Predictions of a model fitted to DFT for possibly hypothetical materials (not first-principles results)

When amorphous (P2O5)0.71(Al2O3)0.29 is calculated with ML-r²SCAN+rVV10 (remark: a learned potential made the glass), the formation energy E_f is -2.6 eV/atom. When amorphous Ti57Ir27Hf16 oxide is calculated with ML-r²SCAN+rVV10 (remark: a learned potential made the glass), the formation energy E_f is -2.9 eV/atom. We ran ML-r²SCAN+rVV10 on amorphous Hf82Si18 oxide (remark: a learned potential made the glass) and found that its formation energy E_f is -3.6 eV/atom. We ran ML-r²SCAN+rVV10 on amorphous Si0.89Al0.08B0.03O0.873N0.714 (remark: a learned potential made the glass) and found that its formation energy E_f is -2.0 eV/atom. When amorphous Si57Al32Hf11 oxynitride with 67% N is calculated with ML-r²SCAN+rVV10 (remark: a learned potential made the glass), the formation energy E_f is -1.8 eV/atom. We ran ML-r²SCAN+rVV10 on amorphous Si0.79Ca0.21O0.933N0.572 (remark: a learned potential made the glass) and found that its formation energy E_f is -2.3 eV/atom. We ran ML-r²SCAN+rVV10 on amorphous Ba71N29 (at.%, 2.444 g/cm3) (remark: a learned potential made the glass) and found that its formation energy E_f is -0.5 eV/atom. When amorphous Zr31Te13Se56 (at.%) is calculated with ML-r²SCAN+rVV10 (remark: a learned potential made the glass), the formation energy E_f is -1.1 eV/atom. We ran ML-r²SCAN+rVV10 on amorphous La34Ti29Zr25Y12 oxide (remark: a learned potential made the glass) and found that its formation energy E_f is -3.7 eV/atom. When amorphous Fe66Si18Ta16 is calculated with ML-DFT-r2SCAN (remark: a learned potential made the glass), the formation energy E_f is 0.0 eV/atom. We ran ML-r²SCAN+rVV10 on amorphous P3Se97 (at.%) (remark: a learned potential made the glass) and found that its formation energy E_f is 0.1 eV/atom. We ran ML-r²SCAN+rVV10 on amorphous (HfO2)0.87(CaO)0.093(La2O3)0.036 (remark: a learned potential made the glass) and found that its formation energy E_f is -3.7 eV/atom.